crystal; symmetry; case; method; remark; result
HgBe4S5; P3m1; V_Hg; ML-r2SCAN with HSE06 band edges; further charges may be stable; (0/-) acceptor level above the valence band 0.46 eV
amorphous Zr0.56Hf0.44OxNy (N/(N+O) = 0.24); -; -; ML-r2SCAN meta-GGA; a learned potential made the glass; low-frequency dielectric constant 25.1
ErAu2 on AlSb (001); -; -; ML-r2SCAN meta-GGA; -; γ_int 0.46 J m-2
Ba in the Pd matrix (T = 700 K); -; -; ML-r2SCAN meta-GGA; -; grain boundary segregation free energy -1.41 eV
Ag4Sn3Sb3Au2; R3; -; ML-r2SCAN meta-GGA; -; plasma energy ħω_p 4.48 eV
double perovskite CaMnTi2O6; P42mc; -; ML-r2SCAN+U+rVV10; without LO-TO splitting; top zone-centre optical mode 787 cm⁻¹
amorphous Ag68Ta18B14 oxide; -; -; ML-r2SCAN with HSE06's shift; "a learned potential made the glass; this method failed a lab check"; estimated Tauc band gap 2.76 eV
BaRaCoCuF12; P-62m; -; ML-r2SCAN meta-GGA; -; estimated E_gap 0.56 eV
V2PtS6 homobilayer; -; -; ML-r2SCAN+rVV10; this method failed a lab check; work of separation 0.363 J m-2
Au2Ga on InAlP2 (001); -; -; ML-r2SCAN with HSE06 band edges; this method failed a lab check; Schottky barrier height for electrons 1.31 eV
interface of LaScO3 with SrHfO3, strained to Ba0.5Pb0.5TiO3 (001); -; -; an ML model of a dielectric-dependent hybrid with spin–orbit coupling; this method failed a lab check; band offset VBM(LaScO3) − VBM(SrHfO3) 0.57 eV
GaAl2; R3m; -; ML-r2SCAN meta-GGA; -; bulk resistivity at room temperature 4.8 uOhm cm
interface of In0.0625Ga0.9375N with In0.1875Al0.125Ga0.6875N, strained to ZnO (0001); -; -; ML-HSE06 with spin–orbit coupling; this method failed a lab check; band offset VBM(In0.0625Ga0.9375N) − VBM(In0.1875Al0.125Ga0.6875N) -0.05 eV
Cr2Pd2Pt; I4/mmm; (321) face; ML-r2SCAN meta-GGA; -; vacuum work function 4.44 eV
Rh4Zn3Sb; Im-3m; -; ML-r2SCAN meta-GGA; -; estimated E_gap 0.00 eV
interface of In0.5Al0.5As0.5625Sb0.4375 with In0.375Al0.625As0.6875Sb0.3125, strained to In0.75Al0.25As (001); -; -; ML-HSE06 with spin–orbit coupling; this method failed a lab check; band offset VBM(In0.5Al0.5As0.5625Sb0.4375) − VBM(In0.375Al0.625As0.6875Sb0.3125) 0.17 eV
interface of SrHfO3 with CaHfO3, strained to LaInO3 (001); -; -; an ML model of a dielectric-dependent hybrid with spin–orbit coupling; this method failed a lab check; band offset CBM(CaHfO3) − CBM(SrHfO3) 0.20 eV
amorphous Sc0.64Y0.36OxNy (N/(N+O) = 0.1); -; -; an ML model of a learned potential; -; mass density ρm 4.29 g/cc
SrLa2Te4; Pnma; -; ML-HSE06 hybrid DFT; -; static k value 17.1
MnSi on In2AsP (001); -; -; ML-r2SCAN meta-GGA; -; γ_int 1.93 J m-2
ML HfSe2 supported on ZrC (100); -; -; ML-r2SCAN+rVV10 with HSE06 band edges; this method failed a lab check; Schottky barrier height for electrons 0.17 eV
BeCdSn2As4; I-4; Li_Be, at the allowed chemical potentials that minimize its formation energy; ML-r2SCAN+rVV10 with HSE06 band edges; further charges may be stable; E_form (EF at midgap) 0.29 eV
TlBiCdCl6; P-31c; -; ML-r2SCAN+rVV10; -; electron effective mass 1.03 m_e
cubic NiAl (111) on L12 ThRh3 (111); -; -; ML-r2SCAN+rVV10; this method failed a lab check; work of separation 3.92 J m-2
interface of In0.25Ga0.75As0.3125Sb0.6875 with In0.25Al0.75As0.375Sb0.625, strained to InP (001); -; -; ML-HSE06 with spin–orbit coupling; this method failed a lab check; band offset VBM(In0.25Ga0.75As0.3125Sb0.6875) − VBM(In0.25Al0.75As0.375Sb0.625) 0.39 eV
Pb2NbO2(MoO3)2Cl; P21; Pb on Nb's site, in the growth that favours it most; ML-r2SCAN with HSE06 band edges; further charges may be stable; E_form (EF at midgap) 2.18 eV
Ag7Hg; I4/mmm; (114) face; ML-r2SCAN meta-GGA; -; vacuum work function 4.40 eV
AgRe on amorphous HfO2; -; -; ML-r2SCAN meta-GGA; a learned potential made the glass; unrelaxed W_sep 0.65 J m-2
MgCdSe2; P-4m2; Ir_Cd; an ML model of the study of a defect (r2SCAN+rVV10, against HSE06's band edges, with one trapped carrier's self-interaction removed); further charges may be stable; E_form (mid-gap Fermi level, growth conditions favoring the defect) 2.16 eV
W3Ti/amorphous HfO2 interface; -; -; ML-r2SCAN meta-GGA; a learned potential made the glass; unrelaxed W_sep 3.39 J m-2
GeSiO3; Pbcn; -; ML-r2SCAN+U and HSE06; -; static k value 8.7
CaHfInP3; Cmcm; -; ML-r2SCAN meta-GGA; -; shear modulus G 35.4 GPa